Surrogate-model predictions

[ML-r2SCAN+rVV10] cubic ZrN(100)/cubic Y₂Ti₂O₇(100) interface (remark: this method failed a lab check: work of separation): W_sep = 1.59 J/m^2